Machine-learning estimates for materials that may not exist (not simulated directly).

With ML-r2SCAN on a learned potential's paths, we obtain for Hg interstitial migration in BaHg2O2 [I41/amd, tetragonal] (ion charge: 1, path: the easiest) a migration barrier of 0.22 eV.
Calculations on a (20-21) slab of PdIn [P63/mmc, hexagonal] with ML-r²SCAN yield a surface energy of 1.05 J/m².
Calculations on amorphous Si96B4 oxynitride with 5% N with ML-r2SCAN+rVV10 (remark: a learned potential made the glass) yield a formation energy of -2.83 eV/atom.
Calculations on BaMoO3F2 [P-1, triclinic] with ML-r²SCAN yield a static permittivity of 12.2.
Calculations on a (10-11) slab of SrSb2O6 [P-31m, trigonal] with ML-r²SCAN yield a surface energy of 0.99 J/m².
With ML-r2SCAN+rVV10 with HSE06 band edges, we obtain for a missing Rb atom in RbLiNpSe3 [Cmcm, orthorhombic] (in the growth that favours it most) (remark: further charges may be stable) a formation energy with Fermi level in mid gap of 0.49 eV.
With ML-r2SCAN+rVV10 with HSE06 band edges, we obtain for V on Hg's site in HgSe [P3221] (remark: further charges may be stable) a transition level above valence band (+1/0) of 0.91 eV.
With ML-HSE06+SOC, we obtain for the Ge0.75Si0.25/Ge0.25Si0.75 heterojunction (substrate: Si0.875Sn0.125(001)) (remark: this method failed a lab check) a hole barrier from the first layer into the second of 0.35 eV.
Calculations on Mo2ReIr2B3 [P3m1, trigonal] with ML-r²SCAN yield a plasma frequency of 4.66 eV.
With ML-r²SCAN, we obtain for AgNb on amorphous ZrO2 (remark: a learned potential made the glass; this method failed a lab check) an effective work function of 3.91 eV.
Calculations on a chromium(110)/Ca-terminated calcium stannate (010) stack with ML-r2SCAN+rVV10 with HSE06 band edges yield an electron barrier of 0.13 eV.
With ML-optB86b-vdW, we obtain for CeFeC2 [Amm2, orthorhombic] an energy of formation of -0.26 eV per atom.
Calculations on a (0001) slab of Zr12Au4O9Sb6 [P-31m, trigonal] with ML-r²SCAN yield a surface energy of 0.34 J/m².
Calculations on O vacancy in Tl3In3Bi2O9 [R3m] (in the growth that favours it most) with ML-r2SCAN with HSE06 band edges (remark: further charges may be stable) yield a formation energy with Fermi level in mid gap of 0.63 eV.
With ML-r²SCAN, we obtain for Hf6Nb6V2ZnCoAg2 [Cmmm, orthorhombic] an estimated band gap of 0.00 eV.
Calculations on Ta3Cu2TeO [P4/nmm, tetragonal] with ML-r²SCAN yield a resistivity at 300 K of 61 μΩ cm.